Approximate values from a learned model for materials that may not exist (not first-principles results):

When Bi2MgPbO6 (space group R3) is calculated with ML-r2SCAN+U shifted to the HSE06 gap, the long-wavelength refractive index is 2.32.
We ran ML-r2SCAN+U shifted to the HSE06 gap on Al6O5F7 (space group P1) and found that its long-wavelength refractive index is 1.562.
When C15H19VO3S (space group P-1) is calculated with ML-r2SCAN+rVV10 shifted to the HSE06 gap, the long-wavelength refractive index is 1.82.
When C16H8I2N2Te2 (space group P21/c) is calculated with ML-r2SCAN+rVV10 shifted to the HSE06 gap, the long-wavelength refractive index is 2.14.